Properties predicted by machine learning for real and hypothetical materials:

Formula, Symmetry, Case, Method, Remark, Result
orthorhombic BaHgGeSe4, No. 40, -, ML-DFT-HSE06, -, clamped-ion dielectric permittivity ε(∞) 6.10
tetragonal iron cobalt arsenide Fe7Co16As11, No. 99, -, ML-DFT-r2SCAN, -, ΔEf -0.08 eV atom⁻¹
hexagonal La-Al compound LaAl3, No. 194, -, ML-DFT-r2SCAN, -, elastic shear modulus 44.2 GPa
orthorhombic palladium cobalt bromide PdCoBr4, No. 36, -, ML-DFT-r2SCAN, -, elastic shear modulus 6.5 GPa
rhombohedral K7(CN)I6, No. 146, -, ML-DFT-HSE06, -, estimated electronic band gap 5.08 eV
YPtSb (100) with a MgI2 (0001) overlayer, -, -, ML-r2SCAN+rVV10 with HSE06 band edges, -, barrier height for holes going from MgI2 to YPtSb -3.76 eV
tetragonal Hf-Ga compound HfGa2(001) surface, No. 141, -, ML-r2SCAN+rVV10, -, workfunction 4.06 eV
triclinic sodium magnesium indium nitride NaMgIn3N4, No. 2, -, ML-DFT-HSE06, -, ΔEf -0.10 eV atom⁻¹
trigonal BaCa2SiSe2S3, No. 164, "neutral missing sulfur atom (VS), under sulfur-rich conditions", ML-r2SCAN+rVV10, -, defect formation energy 3.30 eV
orthorhombic CaCrBr4O4, No. 47, -, ML-r2SCAN+D4, -, elastic shear modulus 11.9 GPa
rhombohedral gold indium telluride AuInTe2, No. 166, "one gold and one indium atom with their lattice sites swapped, charge: 0", ML-DFT-r2SCAN, -, E_f (close antisite pair) 1.11 eV
P3121 GaAsO4(0001) on I4/mmm Sr3Ti2O7(001), -, -, ML-r2SCAN+rVV10, this method failed a lab check, work of separation 1.74 J/m^2
LaAu3O6, P21, -, ML-DFT-r2SCAN, -, ΔEf -1.12 eV atom⁻¹
IrAg, Pnma, (410) surface, ML-DFT-r2SCAN, -, E_surf 1.39 J/m^2
BaF2, Pnma, "La on Ba's site, in the growth that favours it most", ML-r2SCAN with HSE06 band edges, further charges may be stable, ΔHf (EF = E_VBM + Eg/2) -2.38 eV
"Al3Zr/ZrO2 gate stack, interfacial oxygen 2 nm⁻²", -, -, ML-DFT-r2SCAN, a learned potential made the glass; this method failed a lab check, gate electrode EWF 3.68 eV
Al0.625Ga0.375As0.875Sb0.125/AlAs on InAs0.5P0.5(001), -, -, ML-HSE06 + spin-orbit coupling, this method failed a lab check, barrier height for electrons going from Al0.625Ga0.375As0.875Sb0.125 to AlAs -0.11 eV
tetragonal Ti-V-Cu compound TiV2Cu(001) surface, No. 99, -, an ML model of the study of adsorption in HSE06 (starting from r2SCAN's structures), -, DFT-HSE06 adsorption energy of atomic hydrogen -0.89 eV
"KTaO3/LaAl0.25Sc0.75O3, coherently strained to (001)-oriented SrTiO3", -, -, an ML model of a dielectric-dependent hybrid + spin-orbit coupling, this method failed a lab check, barrier height for electrons going from KTaO3 to LaAl0.25Sc0.75O3 2.76 eV
Cs2ZrCl6 (100) with an Ag (111) overlayer, -, -, ML-r2SCAN+rVV10, this method failed a lab check, work of separation 0.24 J/m^2
Gd5Mo2O12, P1, -, ML-r2SCAN+U, -, estimated electronic band gap 1.41 eV
TiS2 contact to ML BiOBr, -, -, ML-r2SCAN+rVV10 with HSE06 band edges, this method failed a lab check, n-type SBH 1.07 eV
amorphous 50.6GeO2–16.2In2O3–13.6Ga2O3–19.5BaO (mol%), -, -, ML-r2SCAN+rVV10, a learned potential made the glass, density 5.27 g cm⁻³
"BaZr0.75Ti0.25O3/SrSn0.5Ti0.5O3, coherently strained to (001)-oriented SrTiO3", -, -, an ML model of a dielectric-dependent hybrid + spin-orbit coupling, this method failed a lab check, barrier height for electrons going from BaZr0.75Ti0.25O3 to SrSn0.5Ti0.5O3 0.79 eV